Machine-learning estimates, not calculations

At the ML-predicted r2SCAN+rVV10 level, a film of tetragonal NbAs(101) on monoclinic TaSe₃(001) shows a work per unit area to separate the interface into two free surfaces of 1.34 J m-2.